# Values estimated by a neural network for materials that may not exist

We ran ML-r²SCAN on amorphous Sn51In34Se15 oxide (remark: a learned potential made the glass) and found that its total dielectric constant (electronic + ionic) is 14.5.

When SiGeAlOx glass (Si:Ge:Al = 66:29:5) is calculated with ML-r²SCAN (remark: a learned potential made the glass), the total dielectric constant (electronic + ionic) is 4.37.